These calculated values have been blurred a little, so none is exact.

The approximate HSE06 (Ansatz, unrelaxed) result for the segregation energy ΔE_seg vs. bulk of a-Ti0.50Si0.50/Si (contact sample 10, dopant: B_Si, plane 3, site 2, NN: 4 Si) is about -0.67 eV.
If you need the pairing energy (neutral pair from neutral constituents, positive means attraction) for Ge on C's site next to Si on C's site in C (Fd-3m), approximate HSE06 gives about -3.0 eV.
Density functional theory with approximate HSE06 puts the band offset shift (Al0.25Ga0.75N − GaN) for Cl_i at the Al0.25Ga0.75N/GaN(0001) heterointerface (2.85×10¹⁴ per cm²) (remark: a nearly equal site gives another shift) at about 1.2 eV.
With approximate r²SCAN, the (+1/0) level relative to the valence band maximum for interstitial H (H_i) in cuprite (Cu2O) is about 0.2 eV.
Checked the approximate r²SCAN E(impurity at interface) − E(impurity in bulk Ge) for the Ge/Si(001) heterojunction with Na incorporated interstitially at the interface (1.69×10¹⁴ per cm²) and got -0.20 eV.
According to approximate r²SCAN, the (+2/+1) level relative to the valence band maximum for Mg on Zn's site next to W on In's site in InGaZnO4 (P2/m, an ordered alloy) equals about 1.8 eV.
What does approximate r²SCAN give for the three-dimensional migration energy of Zr migration by the interstitial mechanism in GaP (F-43m, zinc-blende, charge 0, unpaired electrons: 2)? about 1.03 eV.
With exchange and correlation described by approximate r²SCAN, the pairing energy (Zr_Hf⁰ + V_Hf⁺¹ ⇌ (Zr_Hf–V_Hf)⁺¹, positive means attraction) for the Zr-vacancy pair (Zr_Hf–V_Hf) in monoclinic HfO2 (P21/c) (remark: the host may rearrange around Zr_Hf–v_Hf(+1); a lower state of Zr_Hf–v_Hf(+1) may be missing; v_Hf(+1) can rearrange into a lower defect; the host may rearrange around v_Hf(+1); a lower state of v_Hf(+1) may be missing) is 0.17 eV.
The approximate HSE06 number for the (0/-1) level relative to the valence band maximum of the P–vacancy pair (E center) (P_Ge–V_Ge) in diamond-cubic Ge is -0.01 eV.
Property: work of separation; system: a monoclinic HfS3(001)/orthorhombic YF3(010) junction; approximate r2SCAN+rVV10 value: 0.07 J m-2.
This section concerns the cubic Cu3TaS4(110)/orthorhombic AlGaN2(100) [wurtzite (11-20)] interface, whose valence band discontinuity ΔEv (positive if higher in Cu3TaS4) in approximate r2SCAN+rVV10 with HSE06 band edges is 0.32 eV.
Here the energy of segregation per defect for a Σ3 twist (110) grain boundary in Cu with C for its roomy atom and S for its tight atom is given by approximate r2SCAN (VASP, on a learned potential's structure, cutoff ev: 450, mesh ang: 32) as about -0.74 eV.
The value we adopt for the approximate r²SCAN metastable (+2/+1) level relative to the valence band maximum of C on N's site next to Ca on Ga's site in wurtzite GaN (P63mc) is about 0.4 eV.
With exchange and correlation described by approximate HSE06, the E(impurity at interface) − E(impurity in bulk Si) for Pb in place of Ge or Si at the interface of Ge on Si(001) (1.69×10¹⁴ per cm²) is about -0.10 eV.
